Surrogate-model predictions

| Compound | Theory | Remark | Result |
|---|---|---|---|
| hexagonal Tc(10-10) deposited on cubic Ir(110) | ML-predicted r2SCAN+rVV10 | - | ideal work of separation (W_sep) 5.33 J/m2 |
| cubic LaSb(100) deposited on A15 W(100) | ML-predicted r2SCAN+rVV10 | - | ideal work of separation (W_sep) 2.44 J/m2 |
| TiSi2(010) (Fddd) deposited on body-centered cubic Na(100) | ML-predicted r2SCAN+rVV10 | - | ideal work of separation (W_sep) 1.21 J/m2 |
| P63/mmc ZrNi3(10-10) on Cmcm Ca3VN3(001) | ML-predicted r2SCAN+rVV10 | this method failed a lab check: work of separation | ideal work of separation (W_sep) 2.45 J/m2 |
| R32 Ni3Se2(11-20) on Pm-3m HoHg(110) | ML-predicted r2SCAN+rVV10 | - | ideal work of separation (W_sep) 2.8 J/m2 |
| F-43m BeTe(110) on Cc Cu2SnS3(010) | ML-predicted r2SCAN+rVV10 | - | ideal work of separation (W_sep) 1.38 J/m2 |
| orthorhombic FeAl6(100) deposited on tetragonal CrO2(100) | ML-predicted r2SCAN+rVV10 | - | ideal work of separation (W_sep) 2.45 J/m2 |
| face-centered cubic Pd(100) deposited on tetragonal Nb3Si2(110) | ML-predicted r2SCAN+rVV10 | - | ideal work of separation (W_sep) 5.08 J/m2 |
| hexagonal Ta5N6(0001) deposited on orthorhombic Ge2ON2(010) | ML-predicted r2SCAN+rVV10 | this method failed a lab check: work of separation | ideal work of separation (W_sep) 3.29 J/m2 |
| Pm-3m YbHg(110) on Fm-3m TiN(100) | ML-predicted r2SCAN+rVV10 | - | ideal work of separation (W_sep) 1.55 J/m2 |
| Pd(111) on YOF(0001) (rhombohedral oxyfluoride structure) | ML-predicted r2SCAN+rVV10 | this method failed a lab check: a work of adhesion's change between two substrates | separation work 0.62 J/m2 |
| RuAl(110)/MoSi2(001) (molybdenum disilicide structure) interface | ML-predicted r2SCAN+rVV10 | this method has passed no lab check, and failed one on pairs that react | separation work 4.2 J/m2 |
| P63/mmc Os(0001) on I4/mmm ZrH2(101) | ML-predicted r2SCAN+rVV10 | - | ideal work of separation (W_sep) 3.61 J/m2 |
| TiSi2(111) (Fddd) deposited on tetragonal TmOI(001) | ML-predicted r2SCAN+rVV10 | this method failed a lab check: work of separation | ideal work of separation (W_sep) 0.27 J/m2 |
| hexagonal NbN(10-11) deposited on orthorhombic ScGe(001) | ML-predicted r2SCAN+rVV10 | - | ideal work of separation (W_sep) 2.55 J/m2 |
| Fm-3m NbC(100) on I41/amd YSi2(001) | ML-predicted r2SCAN+rVV10 | - | ideal work of separation (W_sep) 1.34 J/m2 |
| rhombohedral B13C2(0001) deposited on tetragonal Sn(100) | ML-predicted r2SCAN+rVV10 | - | ideal work of separation (W_sep) 1.84 J/m2 |
| orthorhombic Y4C5(100) deposited on hexagonal YSi2(11-20) | ML-predicted r2SCAN+rVV10 | - | ideal work of separation (W_sep) 1.25 J/m2 |
| Cmcm Y3Ge4(001) on Pnma PtSi(101) | ML-predicted r2SCAN+rVV10 | - | ideal work of separation (W_sep) 2.28 J/m2 |
| P63/mmc Zr2InN(0001) on I-42m Cu2CdSnS4(001) | ML-predicted r2SCAN+rVV10 | this method failed a lab check: work of separation | ideal work of separation (W_sep) 3.37 J/m2 |
| P63/mmc WB2(0001) on P63/mmc Be(0001) | ML-predicted r2SCAN+rVV10 | - | ideal work of separation (W_sep) 4.89 J/m2 |
| tetragonal Pd4S(001) deposited on face-centered cubic Rh(100) | ML-predicted r2SCAN+rVV10 | - | ideal work of separation (W_sep) 4.24 J/m2 |
| trigonal BaZnO2(01-12) deposited on cubic AlAs(110) | ML-predicted r2SCAN+rVV10 | - | ideal work of separation (W_sep) 1.5 J/m2 |
| fcc Cu(110) deposited on tetragonal K2HgO2(110) | ML-predicted r2SCAN+rVV10 | this method failed a lab check: work of separation | ideal work of separation (W_sep) 1.35 J/m2 |
| Re(0001)/Cu2O(111) (cuprite structure) interface | ML-predicted r2SCAN+rVV10 | this method failed a lab check: a work of adhesion's change between two substrates | separation work 2.89 J/m2 |
| P63/mmc Nb2GaC(10-10) on R-3c Ni3C(10-14) | ML-predicted r2SCAN+rVV10 | - | ideal work of separation (W_sep) 2.64 J/m2 |
| rhombohedral InSe(0001) deposited on cubic ZrO2(110) | ML-predicted r2SCAN+rVV10 | - | ideal work of separation (W_sep) 0.53 J/m2 |
| α-Al(100) deposited on L12 ScRh3(100) | ML-predicted r2SCAN+rVV10 | - | ideal work of separation (W_sep) 6.23 J/m2 |
| hexagonal Hf(10-11) deposited on cubic K2SiF6(111) | ML-predicted r2SCAN+rVV10 | this method failed a lab check: work of separation | ideal work of separation (W_sep) 0.44 J/m2 |
| Na(110)/In2O3(11−20) (corundum structure) interface | ML-predicted r2SCAN+rVV10 | this method failed a lab check: a work of adhesion's change between two substrates | separation work 1.49 J/m2 |
| cubic ScPt3(110) deposited on monoclinic YTaO4(001) | ML-predicted r2SCAN+rVV10 | this method failed a lab check: work of separation | ideal work of separation (W_sep) 1.68 J/m2 |
| face-centered cubic Rh(111) deposited on cubic LaP(100) | ML-predicted r2SCAN+rVV10 | this method failed a lab check: work of separation | ideal work of separation (W_sep) 2.82 J/m2 |